Estimated by a model fitted to DFT

Ni3P(110) grown on Ni(110) by ML-predicted r²SCAN+rVV10 → work of separation 3.48 J/m²
P-3m1 TiTe2(0001) on P6/mmm YCu5(0001) by ML-predicted r²SCAN+rVV10 → work of separation 1.48 J/m²
RuAl(100) grown on Cu3VS4(100) by ML-predicted r²SCAN+rVV10 (remark: this method failed a lab check: work of separation) → work of separation 2.72 J/m²
PtSe2(0001) grown on MgPd(110) by ML-predicted r²SCAN+rVV10 → work of separation 1.26 J/m²
ZrSi(111) (FeB type)/Ni(111) interface by ML-predicted r²SCAN+rVV10 (remark: this method has passed no lab check, and failed one on pairs that react) → work of separation 3.78 J/m²
R-3c InF3(0001) on R-3 MgPdF6(0001) by ML-predicted r²SCAN+rVV10 → work of separation 0.77 J/m²
Nb2O5(001) grown on MgCN2(01-12) by ML-predicted r²SCAN+rVV10 → work of separation 0.62 J/m²
LaGa2(10-12) grown on Ra(110) by ML-predicted r²SCAN+rVV10 → work of separation 1.42 J/m²